Compound  Space group  Theory  Density ρ [g/cc]
tetragonal Ca5Zn4Ge  P4/mmm  ML-DFT-r2SCAN  3.7
monoclinic MgFe3O(NbO4)3  P2_1/m  ML-r2SCAN+U  4.7
cubic TePd12W3O24  Ia-3  ML-DFT-r2SCAN  8.2
tetragonal TmTaGe  P4/nmm  ML-DFT-r2SCAN  12